Formula & Theory & Remark & ΔV$_{th}$ [V] \\
\hline
amorphous SiO2/HfO2 with an oxide layer of 50% B and 50% W & ML-DFT-r2SCAN & a learned potential made the glass; this method failed a lab check; the HfO2 is largely crystalline & -0.211 \\
SiO$_2$/HfO$_2$ (amorphous, oxide dipole layer with Al/Ti = 50/50, Al + Ti dose: 10.9×10¹⁴ atoms/cm²) & ML-DFT-r2SCAN & a learned potential made the glass; this method failed a lab check; the HfO2 is largely crystalline & 0.081 \\
amorphous SiO$_2$/HfO$_2$ with a mixed-oxide dipole layer (75% La, 25% Nb) & ML-DFT-r2SCAN & a learned potential made the glass; this method failed a lab check; the HfO2 is largely crystalline & -0.504 \\
amorphous SiO2/HfO2 with an oxide layer of 75% Sc and 25% Sm & ML-DFT-r2SCAN & a learned potential made the glass; this method failed a lab check; the HfO2 is largely crystalline & -0.225 \\
amorphous SiO$_2$/HfO$_2$ with a mixed-oxide dipole layer (75% Ho, 25% Eu) & ML-DFT-r2SCAN & a learned potential made the glass; this method failed a lab check; the HfO2 is largely crystalline & -0.374 \\
stack with Gd oxide between amorphous SiO$_2$ and amorphous HfO$_2$ at a coverage of 10.9×10¹⁴ cations/cm² & ML-DFT-r2SCAN & a learned potential made the glass; this method failed a lab check; the HfO2 is largely crystalline & -0.446 \\
amorphous SiO$_2$/HfO$_2$ with a mixed-oxide dipole layer (75% Ho, 25% Tm) & ML-DFT-r2SCAN & a learned potential made the glass; this method failed a lab check; the HfO2 is largely crystalline & -0.317 \\
amorphous SiO$_2$/HfO$_2$ with a mixed-oxide dipole layer (75% Y, 25% U) & ML-DFT-r2SCAN & a learned potential made the glass; this method failed a lab check; the HfO2 is largely crystalline & -0.282 \\
amorphous SiO$_2$/HfO$_2$ with a mixed-oxide dipole layer (75% La, 25% Ti) & ML-DFT-r2SCAN & a learned potential made the glass; this method failed a lab check; the HfO2 is largely crystalline & -0.496 \\
amorphous SiO$_2$/HfO$_2$ with a mixed-oxide dipole layer (50% Ga, 50% Ge) & ML-DFT-r2SCAN & a learned potential made the glass; this method failed a lab check; the HfO2 is largely crystalline & 0.069 \\
amorphous SiO2/HfO2 with an oxide layer of 50% Ge and 50% Rb, at 3.6×10¹⁴ cations/cm² & ML-DFT-r2SCAN & a learned potential made the glass; this method failed a lab check; the HfO2 is largely crystalline & -1.088 \\
amorphous SiO$_2$/HfO$_2$ with a mixed-oxide dipole layer (75% Lu, 25% La) & ML-DFT-r2SCAN & a learned potential made the glass; this method failed a lab check; the HfO2 is largely crystalline & -0.348 \\
amorphous SiO2/HfO2 with an oxide layer of 75% Sc and 25% Lu & ML-DFT-r2SCAN & a learned potential made the glass; this method failed a lab check; the HfO2 is largely crystalline & -0.145 \\
SiO$_2$/HfO$_2$ (amorphous, oxide dipole layer with Na/Sr = 50/50, Na + Sr dose: 10.9×10¹⁴ atoms/cm²) & ML-DFT-r2SCAN & a learned potential made the glass; this method failed a lab check; the HfO2 is largely crystalline & -1.425 \\
amorphous SiO2/HfO2 with an oxide layer of 50% Rb and 50% Sr, at 10.9×10¹⁴ cations/cm² & ML-DFT-r2SCAN & a learned potential made the glass; this method failed a lab check; the HfO2 is largely crystalline & -1.766 \\
amorphous SiO2/HfO2 with an oxide layer of Cs & ML-DFT-r2SCAN & a learned potential made the glass; this method failed a lab check; the HfO2 is largely crystalline & -2.185 \\
amorphous SiO$_2$/HfO$_2$ with a mixed-oxide dipole layer (75% Ti, 25% Th) & ML-DFT-r2SCAN & a learned potential made the glass; this method failed a lab check; the HfO2 is largely crystalline & -0.137 \\
amorphous SiO2/HfO2 with an oxide layer of 75% B and 25% Ba & ML-DFT-r2SCAN & a learned potential made the glass; this method failed a lab check; the HfO2 is largely crystalline & -0.684 \\
amorphous SiO$_2$/HfO$_2$ with a mixed-oxide dipole layer (50% In, 50% Gd) & ML-DFT-r2SCAN & a learned potential made the glass; this method failed a lab check; the HfO2 is largely crystalline & -0.289 \\
amorphous SiO2/HfO2 with an oxide layer of 75% V and 25% Sc & ML-DFT-r2SCAN & a learned potential made the glass; this method failed a lab check; the HfO2 is largely crystalline & -0.181 \\
amorphous SiO$_2$/HfO$_2$ with a mixed-oxide dipole layer (75% Lu, 25% In) & ML-DFT-r2SCAN & a learned potential made the glass; this method failed a lab check; the HfO2 is largely crystalline & -0.193 \\
amorphous SiO2/HfO2 with an oxide layer of 50% Ce and 50% Ge & ML-DFT-r2SCAN & a learned potential made the glass; this method failed a lab check; the HfO2 is largely crystalline & -0.401 \\
amorphous SiO2/HfO2 with an oxide layer of 75% Ca and 25% Sn & ML-DFT-r2SCAN & a learned potential made the glass; this method failed a lab check; the HfO2 is largely crystalline & -0.691 \\
amorphous SiO2/HfO2 with an oxide layer of 50% Ga and 50% Y & ML-DFT-r2SCAN & a learned potential made the glass; this method failed a lab check; the HfO2 is largely crystalline & -0.173 \\